Machine-learning estimates, not calculations

* Al3Sc(111) on BaO-ended BaTiO3(001) (cubic perovskite structure): ML-r²SCAN+rVV10 (remark: this method failed a lab check: a work of adhesion's change between two substrates) W_sep 0.74 J m-2
* ruthenium (0001) in contact with vanadium disilicide (0001): ML-r²SCAN+rVV10 (remark: this method has passed no lab check, and failed one on pairs that react) W_sep 5.35 J m-2
* P6_3/mcm Hf5Si3 (0001) with a Fm-3m Co2FeAl (111) overlayer: ML-r²SCAN+rVV10 W_sep 4.25 J m-2
* I4_1md niobium phosphide (001) with a Cmcm chromium monoboride (010) overlayer: ML-r²SCAN+rVV10 W_sep 4.55 J m-2
* P-62m tantalum nitride (10-10) with a Fm-3m diiridium phosphide (111) overlayer: ML-r²SCAN+rVV10 W_sep 3.8 J m-2
* Fmmm Cs2P3 (111) with a Fm-3m lanthanum dihydride (111) overlayer: ML-r²SCAN+rVV10 (remark: this method failed a lab check: work of separation) W_sep 0.62 J m-2
* Fm-3m Pb(100) on I-42m Cu2HgGeS4(001): ML-r²SCAN+rVV10 (remark: this method failed a lab check: work of separation) W_sep 0.55 J m-2
* Fm-3m lithium selenide (110) with a Fm-3m potassium chloride (100) overlayer: ML-r²SCAN+rVV10 W_sep 0.24 J m-2
* Fd-3m magnesium aluminate (110) with a Pnma cobalt monoboride (110) overlayer: ML-r²SCAN+rVV10 (remark: this method failed a lab check: work of separation) W_sep 1.54 J m-2
* P63/mmc Nd(0001) on F-43m ZnS(111)B: ML-r²SCAN+rVV10 (remark: this method failed a lab check: work of separation) W_sep 2.32 J m-2
* Pnma palladium monogermanide (011) with a Pm-3n trimolybdenum silicide (111) overlayer: ML-r²SCAN+rVV10 W_sep 3.58 J m-2
* I4/mmm lanthanum oxytelluride (103) with a Pnma nickel germanide (101) overlayer: ML-r²SCAN+rVV10 (remark: this method failed a lab check: work of separation) W_sep 1.1 J m-2
* Pm-3m Ca3SnO (110) with a P-4m2 Ga2AsP (100) [zincblende (110)] overlayer: ML-r²SCAN+rVV10 W_sep 1.26 J m-2
* R-3m KHoS2 (0001) with a P-3m1 titanium diselenide (0001) overlayer: ML-r²SCAN+rVV10 (remark: this method failed a lab check: work of separation) W_sep 0.31 J m-2
* P63/mmc Tc(10-10) on Fdd2 Y3Ge5(001): ML-r²SCAN+rVV10 W_sep 3.33 J m-2
* Fm-3m copper (111) with a P6_3/mmc nickel antimonide (10-11) overlayer: ML-r²SCAN+rVV10 W_sep 2.47 J m-2
* R-3m thallium bismuth telluride (01-12) with a Fd-3m ZrW2 (111) overlayer: ML-r²SCAN+rVV10 (remark: this method failed a lab check: work of separation) W_sep 2.48 J m-2
* Cu(111) on Sn-ended SrSnO3(010) (orthorhombic perovskite structure): ML-r²SCAN+rVV10 (remark: this method failed a lab check: a work of adhesion's change between two substrates) W_sep 1.59 J m-2
* I4/mmm Hf3Te2(001) on Pnma Ba3GeO(010): ML-r²SCAN+rVV10 (remark: this method failed a lab check: work of separation) W_sep 0.68 J m-2
* Pm-3n niobium-germanium (111) with an I4/mcm dicobalt boride (110) overlayer: ML-r²SCAN+rVV10 W_sep 5.54 J m-2
* Pm-3n Nb3Pt (111) with an I4/mmm TiGa3 (001) overlayer: ML-r²SCAN+rVV10 W_sep 3.55 J m-2
* Pm-3m ScRh3 (110) with an I4/mmm VNi3 (112) overlayer: ML-r²SCAN+rVV10 W_sep 4.45 J m-2
* C2/m titanium monoxide (20-1) with a Pm-3m VRh3 (110) overlayer: ML-r²SCAN+rVV10 W_sep 3.59 J m-2
* Fm-3m sodium bromide (100) with a Fm-3m tantalum nitride (100) overlayer: ML-r²SCAN+rVV10 (remark: this method failed a lab check: work of separation) W_sep 0.37 J m-2